# Values estimated by a neural network for possibly hypothetical materials

## YHf4Mg5 in P4/mmm
ML-DFT-r2SCAN results
B/G: 1.78

## BaNiCuGe in R3m
ML-DFT-r2SCAN results
B/G: 2.62

## Sr<sub>6</sub>ZnIn<sub>12</sub>Si<sub>3</sub>Sn<sub>2</sub>Au<sub>6</sub> in R-3m
ML-DFT-r2SCAN results
B/G: 2.56

## Ba9LuGa7Ru2 in Fm-3m
ML-DFT-r2SCAN results
B/G: 1.74

## Rb<sub>9</sub>Al<sub>2</sub>BF<sub>18</sub> in P1
ML-DFT-r2SCAN results
B/G: 2.27

## B₂BaBiPd in I4mm, tetragonal
ML-DFT-r2SCAN results
B/G: 1.93

## Sr<sub>3</sub>Re<sub>4</sub>As<sub>4</sub> in C2/m
ML-DFT-r2SCAN results
B/G: 1.74

## Cs3Tm3Ga2Te8 in R-3m
ML-r2SCAN+rVV10 results
B/G: 1.65

## La<sub>2</sub>Ge in P-62m
ML-DFT-r2SCAN results
B/G: 2.14

## CoMo<sub>6</sub>Te<sub>6</sub> in C2/m
ML-r2SCAN+rVV10 results
B/G: 1.88

## Tl2Sn2Se3 in C2/c
ML-r2SCAN+rVV10 results
B/G: 2.20

## InIrCuGa in R3m
ML-DFT-r2SCAN results
B/G: 3.97

## TiNb<sub>2</sub>Ge in P4mm
ML-DFT-r2SCAN results
B/G: 2.85

## Ca<sub>3</sub>IrO<sub>6</sub> in R-3
ML-DFT-r2SCAN results
B/G: 2.46

## BaH<sub>4</sub>TeO<sub>6</sub> in Pna2<sub>1</sub>
ML-r2SCAN+rVV10 results
B/G: 2.09

## Sc<sub>3</sub>Zr<sub>2</sub>Sn<sub>3</sub> in P6<sub>3</sub>/mcm
ML-DFT-r2SCAN results
B/G: 1.58